At the ML-r2SCAN+rVV10 level, the tetragonal SnO2(110)/face-centered cubic Au(100) interface (remark: this method failed a lab check) shows a work of separation per unit area of 1.22 J m⁻².
According to ML-r2SCAN+rVV10, Fm-3m LiF(100) on Pnma Pd3B(001) (remark: this method failed a lab check) has a work of separation per unit area of 0.54 J m⁻².